Surrogate-model predictions

formula & method & remark & W_sep [J/m2] \\
\hline
Cu(110) on an AgGaTe2(101) substrate & ML-predicted r²SCAN+rVV10 & this method failed a lab check: work of separation & 1.65 \\
Nb5N6(10-10) on a 4H SiC(11-20) substrate & ML-predicted r²SCAN+rVV10 & this method failed a lab check: work of separation & 3.39 \\
LaMg2(100) on a NiTiO3(0001) substrate & ML-predicted r²SCAN+rVV10 & this method failed a lab check: work of separation & 2.48 \\
V(110) on ZrSiO4(101) (zircon structure) & ML-predicted r²SCAN+rVV10 & this method failed a lab check: a work of adhesion's change between two substrates & 1.97 \\
Ta2Se3(10-1) on a Pd(110) substrate & ML-predicted r²SCAN+rVV10 & - & 1.71 \\
MnPt(001) on a LaSn3(110) substrate & ML-predicted r²SCAN+rVV10 & - & 2.59 \\
RbErS2(0001) on a Bi4O7(010) substrate & ML-predicted r²SCAN+rVV10 & - & 0.94 \\
Nb2GaC(0001) on a ZrIr3(111) substrate & ML-predicted r²SCAN+rVV10 & - & 5.4 \\